A fitted model's guesses for materials that may not exist:

According to an ML model of the study of a defect (r²SCAN, against HSE06's band edges), Sb<sub>Ag</sub> in ordered Ba<sub>0.5</sub>Sr<sub>0.5</sub>AgP in P-3m1, no. 164 (remark: further charges may be stable) has a defect formation energy at mid-gap under the most favorable growth conditions of 1.5 eV.